crystal	symmetry	functional	interconnect figure of merit ρλ [×10⁻¹⁶ Ω m²]
CuGa2Zn6	Immm, no. 71	ML-DFT (r2SCAN)	9.7
V3Mn2Zn3	Immm, no. 71	ML-DFT (r2SCAN)	20.1
Y3RuIn	Fmmm	ML-DFT (r2SCAN)	26.7
Ca3Co9Ni4Sn2Ru3	P-3	ML-DFT (r2SCAN)	20.6
Cu5MgNi4	C2/m, no. 12	ML-DFT (r2SCAN)	10.3
Cs3Mg9TiCu	R3m, no. 160	ML-DFT (r2SCAN)	38.7
Ca3Au7P2	Cmmm	ML-DFT (r2SCAN)	20.7
Sc4Al3	I-43d, no. 220	ML-r²SCAN+rVV10	29.3
HfTm3Al4	P4/mmm	ML-DFT (r2SCAN)	22.3
O4BiSb2	I-42d, no. 122	ML-r²SCAN+rVV10	49.3
IrPd9Pt2	P4/mmm	ML-DFT (r2SCAN)	7.2
YCo4Ge	F-43m, no. 216	ML-DFT (r2SCAN)	15.0
Sc3Ni4Ba2	P-3m1	ML-DFT (r2SCAN)	22.3
Zr2Se3	P21/m, no. 11	ML-DFT (r2SCAN)	160
Rh2IrGa	Cmcm, no. 63	ML-DFT (r2SCAN)	12.0
ZrTaPd2Si2	P4mm, no. 99	ML-DFT (r2SCAN)	20.3
Sr3MgSn4	P4/mmm, no. 123	ML-DFT (r2SCAN)	21.9
Ti3Co2Mg3	P4122, no. 91	ML-DFT (r2SCAN)	29.8
Ti4MnSi2Bi	I41md, no. 109	ML-DFT (r2SCAN)	27.9
Ca3Cu2Al9	Immm, no. 71	ML-DFT (r2SCAN)	21.2
Hf2Ti10Mn3Sb3Ru6	R3m, no. 160	ML-DFT (r2SCAN)	43.5
Ca5Ni3Ga3Ge4	Pmmn, no. 59	ML-DFT (r2SCAN)	35.3
Y3Pd2Al	Cmmm, no. 65	ML-DFT (r2SCAN)	16.1
HfZr5Si3	P63/mcm, no. 193	ML-DFT (r2SCAN)	18.5